A fitted model's guesses for known or invented materials (not simulated directly).

ML-r2SCAN+U run on V3Ti9K13O32 [C2] finished: electron effective mass = 14.3 m0
ML-r2SCAN+rVV10 run on AlMg2TlTe4 [I-42m], neutral Te vacancy, Te-rich finished: energy of formation = 3.00 eV